These calculated values have been blurred a little, so none is exact.

Going by approximate r2SCAN meta-GGA, the segregation energy (from the interior of GaAs) for the In0.5Ga0.5P/GaAs(001) heterojunction with an interfacial Cu interstitial (1.56×10¹⁴ cm⁻²) should be about -0.22 eV.
Our approximate r2SCAN meta-GGA estimate of the segregation energy (from the interior of Si) for the H interstitial at the interface between Si0.75Ge0.25 and the Si(110) substrate (1.19×10¹⁴ cm⁻²) (remark: the alloy is an ordered stand-in) is -0.05 eV.
The approximate r2SCAN meta-GGA value of the segregation energy (from the interior of GaAs) for substitutional Si on the Al or Ga site at the Al0.25Ga0.75As/GaAs(001) heterointerface (1.56×10¹⁴ cm⁻²) is about 0.00 eV.
Going by approximate HSE06 hybrid DFT, the segregation energy (from the interior of Ge) for the GaAs/Ge(110) heterojunction with P replacing an interfacial Ge atom (1.46×10¹⁴ cm⁻²) should be -0.1 eV.
The approximate r2SCAN meta-GGA prediction for the segregation energy (from the interior of Si0.25Ge0.75) of O in an interfacial interstitial site of the Ge-on-Si0.25Ge0.75(001) heterostructure (0.79×10¹⁴ cm⁻²) (remark: the alloy is an ordered stand-in) is -0.05 eV.
Our approximate r2SCAN meta-GGA estimate of the segregation energy (from the interior of In0.5Al0.5P) for beryllium incorporated on aluminum, gallium or indium sites at the interface between In0.5Al0.5P and the In0.5Ga0.5P(001) substrate (0.78×10¹⁴ cm⁻²) is about -0.20 eV.
Property: segregation energy (from the interior of GaAs); system: interfacial As-site Te in the Al0.25Ga0.75As/GaAs(001) heterostructure (1.56×10¹⁴ cm⁻²); approximate r2SCAN meta-GGA value: about 0.03 eV.
Density functional theory with approximate r2SCAN meta-GGA puts the segregation energy (from the interior of GaN) for Te in place of N at the interface of Al0.25Ga0.75N on GaN(0001) (2.85×10¹⁴ per cm²) at about -0.03 eV.
The entry for substitutional Al on Ge or Si sites at the Si0.5Ge0.5/Si(110) interface (0.6×10¹⁴ cm⁻²) (remark: the alloy is an ordered stand-in) records the approximate r2SCAN meta-GGA segregation energy (from the interior of Si) as -0.2 eV.
Density functional theory with approximate r2SCAN meta-GGA puts the segregation energy (from the interior of Si0.5Ge0.5) for substitutional Bi on Ge or Si sites at the Si0.5Ge0.5/Si(110) interface (1.19×10¹⁴ cm⁻²) (remark: the alloy is an ordered stand-in) at about 0.0 eV.
The entry for Pb in place of Ge or Si at the interface of Si0.5Ge0.5 on Si(001) (1.69×10¹⁴ per cm²) (remark: the alloy is an ordered stand-in) records the approximate HSE06 hybrid DFT segregation energy (from the interior of Si) as about -0.04 eV.
The approximate HSE06 hybrid DFT number for the segregation energy (from the interior of In0.5Ga0.5P) of interfacial P-site As in the In0.5Al0.5P/In0.5Ga0.5P(001) heterostructure (1.55×10¹⁴ cm⁻²) is about 0.0 eV.
The approximate HSE06 hybrid DFT functional places the segregation energy (from the interior of Si) for substitutional Se on Ge or Si sites at the Si0.75Ge0.25/Si(001) interface (1.69×10¹⁴ cm⁻²) (remark: the alloy is an ordered stand-in) at 0.02 eV.
Within the approximate r2SCAN meta-GGA approximation, the segregation energy (from the interior of Si0.75Ge0.25) for H in an interfacial interstitial site of the Si-on-Si0.75Ge0.25(001) heterostructure (1.66×10¹⁴ cm⁻²) (remark: the alloy is an ordered stand-in) takes the value 0.04 eV.
When Ga in place of Ge or Si at the interface of Si0.5Ge0.5 on Ge(001) (1.55×10¹⁴ per cm²) (remark: the alloy is an ordered stand-in) is treated with approximate r2SCAN meta-GGA, the segregation energy (from the interior of Si0.5Ge0.5) is about -0.2 eV.
With the approximate r2SCAN meta-GGA functional, the segregation energy (from the interior of GaN) for interfacial N-site As in the AlN/GaN(0001) heterostructure (2.85×10¹⁴ cm⁻²) works out to about 0.01 eV.
